A dilute Ga solute in fcc In was studied in ML-r²SCAN, where its solution energy referenced to the solute's elemental chemical potential equals 0.40 eV.
Within ML-r²SCAN, amorphous Fe<sub>81</sub>P<sub>14</sub>Co<sub>3</sub>Si<sub>2</sub> (remark: a learned potential made the glass) is found to have a formation energy relative to the pure elements of -0.06 eV/atom.
amorphous Bi72Ge28 oxide was studied in ML-r2SCAN+rVV10 (remark: a learned potential made the glass), where its formation energy relative to the pure elements equals -1.46 eV/atom.
P-6m2 TaN(11-20) on Fm-3m YSe(100) was studied in ML-r2SCAN+rVV10 (remark: this method failed a lab check), where its work of separation (WoS) equals 2.32 J m⁻².
Within ML-r²SCAN, hexagonal Mn<sub>8</sub>Fe<sub>3</sub>Co<sub>4</sub>Rh<sub>9</sub> [P6<sub>3</sub>/m, No. 176] is found to have a room-temperature resistivity of 28.6 μΩ·cm.
Within ML-r2SCAN+rVV10, amorphous Ca<sub>0.63</sub>B<sub>0.35</sub>Al<sub>0.02</sub>O<sub>0.544</sub>N<sub>0.427</sub> (remark: a learned potential made the glass) is found to have a mass density ρ<sub>m</sub> of 2.72 g/cm³.
Within ML-HSE06, monoclinic Nb<sub>4</sub>(AsO<sub>4</sub>)(VO<sub>4</sub>)<sub>3</sub> [Cm, No. 8] is found to have an estimated E<sub>g</sub> of 1.71 eV.
Within ML-HSE06, antisite Ge on the N sublattice (Ge<sub>N</sub>) in orthorhombic BaY<sub>2</sub>GeN<sub>4</sub> [Cmcm, No. 63] (remark: further charges may be stable) is found to have a charge-state transition level (-/0) referenced to the VBM of 1.45 eV.
a stack with a mixed oxide of samarium (75%) and europium (25%) between amorphous SiO<sub>2</sub> and amorphous HfO<sub>2</sub> was studied in ML-r²SCAN (remark: a learned potential made the glass; this method failed a lab check; the HfO2 is largely crystalline), where its threshold voltage shift ΔV<sub>th</sub> equals -0.481 V.
Within ML-r²SCAN, rhombohedral ZrCo<sub>4</sub>Sn<sub>3</sub> [R-3m, No. 166] is found to have a Drude plasma frequency of 2.85 eV.
Within ML-r2SCAN with HSE06 band edges, an O atom occupying a C lattice site (O<sub>C</sub>) in trigonal MgAl<sub>2</sub>C<sub>2</sub> [P-3m1, No. 164] (remark: further charges may be stable) is found to have a charge-state transition level (0/+) referenced to the VBM of 2.21 eV.
Pd4Cu3In [P4/mmm] was studied in ML-r²SCAN, where its estimated E<sub>g</sub> equals 0.00 eV.
the β-Al<sub>1.5</sub>Ga<sub>0.5</sub>O<sub>3</sub>/β-Al<sub>0.75</sub>Ga<sub>1.25</sub>O<sub>3</sub> heterojunction grown on β-Al<sub>0.25</sub>Ga<sub>1.75</sub>O<sub>3</sub>(010) was studied in an ML model of a dielectric-dependent hybrid + SOC (remark: this method failed a lab check), where its valence-band edge of the first layer above that of the second layer equals -0.15 eV.
Cs2Pb2USe6 [C2/m] was studied in ML-r2SCAN+rVV10, where its effective hole mass equals 1.18 m0.
Within ML-r²SCAN, Sn and Au on each other's sites in tetragonal Tb<sub>2</sub>AgSnAu [P4/mbm, No. 127] (charge: 0) is found to have a defect formation energy E<sub>form</sub> of a closely spaced antisite pair of 0.84 eV.
Within ML-r²SCAN, trigonal BaRhPtIn<sub>2</sub> [P3, No. 143] is found to have an estimated E<sub>g</sub> of 0.00 eV.
amorphous Hf42Al38La20 oxide was studied in ML-r2SCAN with HSE06's shift (remark: a learned potential made the glass; this method failed a lab check), where its estimated optical band gap (Tauc) equals 5.75 eV.
a ScPt/GaN(0001) stack was studied in ML-r2SCAN with HSE06 band edges (remark: this method failed a lab check), where its n-SBH equals 0.98 eV.
Within ML-r²SCAN, orthorhombic CsTlSn<sub>2</sub>Br<sub>6</sub> [Pmn2<sub>1</sub>, No. 31] is found to have a r2SCAN high-frequency relative permittivity of 5.04.
Ti3Pt5 on InGaP2(001) was studied in ML-r²SCAN, where its interfacial energy σ equals 0.70 J m⁻².
Within ML-r2SCAN+rVV10, monoclinic TaNbGeTe<sub>4</sub> [P2<sub>1</sub>/c, No. 14] is found to have a formation energy per atom of -0.45 eV/atom.
Within ML-r2SCAN+rVV10 with HSE06 band edges, Pt(001) on SiO2(110) (rutile structure) is found to have an n-SBH of 4.24 eV.
monoclinic K<sub>5</sub>As<sub>3</sub>O<sub>10</sub> [C2/c, No. 15] was studied in ML-r2SCAN+rVV10, where its formation energy per atom equals -1.84 eV/atom.
a CaPb<sub>3</sub>/O-terminated diamond(111) stack was studied in ML-r2SCAN with HSE06 band edges (remark: this method failed a lab check), where its n-SBH equals 4.39 eV.